Approximate values from a learned model (not calculations)

When S6RuIn (I4/mmm) is calculated with ML-r2SCAN, the spin polarisation of current is -14 %.